Approximate values: calculated results with some random noise added.

For Be migration by the vacancy mechanism in Al2O3 (R-3c, corundum, on Al's site, paired with a vacancy of Al, charge -4) (remark: The guest and the vacancy have formal charges of one sign, so they may repel, and be kept together only by the definition), we find the approximate DFT-r2SCAN top of the highest hop in which the guest moves to be 1.3 eV.
What does approximate DFT-r2SCAN give for the transition level above valence band (-3/-4) of the V_In–Cd_In pair in zinc-blende InP (F4̄3m) (remark: Cd_In–v_In can rearrange into a lower defect; at or just beyond a band edge in HSE06)? about 1.0 eV.
With exchange and correlation described by approximate HSE06+SOC, the segregation energy from the bulk for substitutional C on Ge site 3 of plane 2, with 1 Ge and 3 Si nearest neighbors, in sample 1 of an amorphous Ti₀.₃₃(Si,Ge)0.67 contact to Si₀.₅Ge₀.₅ is about 0.00 eV.
For a system consisting of lead substituted for germanium or silicon at the interface of Si₀.₇₅Ge₀.₂₅ grown on Si(110) (1.19×10¹⁴ cm⁻²) (remark: the alloy is an ordered stand-in), the approximate DFT-HSE06 segregation energy (from the interior of Si0.75Ge0.25) is -0.03 eV.
Method: approximate DFT-r2SCAN; property: unrelaxed work of separation; structure: a-ZrO₂ covered by crystalline Pt₃Al, interfacial oxygen 7 nm⁻² (remark: a learned potential made the glass); value: 3.04 J/m².
Q: What is the approximate DFT-r2SCAN segregation energy at the deepest site for gold in tantalum at 650 K? A: about -0.59 eV.
Evaluating the hole barrier from the lower sheet into the upper for monolayer MoSSe stacked on monolayer MoS₂ (remark: this method failed a lab check: barrier for holes) with approximate r2SCAN+rVV10 with HSE06 band edges gives -0.6 eV.
Density functional theory with approximate DFT-r2SCAN puts the binding energy (positive if they attract) (F_i(-1) + O_i(0) → F_i–O_i(-1)) for interstitial F next to interstitial O in zinc-blende SiGe (F-43m, an ordered alloy) (remark: F_i can rearrange into a lower defect) at 0.36 eV.
Turning to monolayer Bi₂Te₃ stacked on monolayer MoSSe, the approximate r2SCAN+rVV10 with HSE06 band edges electron barrier from the lower sheet into the upper amounts to about -1.58 eV.
In the case of In migration by the vacancy mechanism in AlN (P63mc, wurtzite, on Al's site, paired with a vacancy of Al, charge -3), the top of the highest hop in which the guest moves from approximate DFT-HSE06 is about 1.0 eV.
According to approximate DFT-HSE06, the transition level below conduction band (+2/-1) for the N_O–Hf_Zr pair in monoclinic ZrO₂ (P2₁/c) equals 3.97 eV.
